Values estimated by a neural network for materials that may not exist (not simulated directly).

Calculations on a (0001) slab of Sb₂Ba₂Te₅ [P3̄m1] with ML-r2SCAN+D4 yield a valence band maximum below the vacuum level of 5.50 eV.